- tetragonal Cu2CdGeTe4 [#121], fluorine on the tellurium site, in the growth regime where the defect forms most readily: ML-r2SCAN with HSE06 band edges (remark: further charges may be stable) defect formation energy with E_F halfway between the VBM and CBM 1.7 eV
- triclinic LaMgZnTaN4 [#1]: ML-DFT-r2SCAN E_f -1.1 eV/atom
- orthorhombic Ca2MgZn2(010) [#65]: ML-DFT-r2SCAN surface energy γ 0.6 J m⁻²
- orthorhombic Li3SbSe3 [#33]: ML-DFT-r2SCAN low-frequency dielectric constant 11
- monoclinic MnRe4B4Ir [#10]: ML-DFT-r2SCAN B_0 325 GPa
- PbI2 monolayer/Hf(0001) interface: ML-r2SCAN+rVV10 rigid work of separation 2.6 J m⁻²
- Zr3In/AlGaSb2(110): ML-DFT-r2SCAN energy per unit interface area 0.1 J m⁻²
- cubic Ba2CoNpO6 [#225], neutral oxygen vacancy, O-rich: ML-DFT-r2SCAN E_f 4.0 eV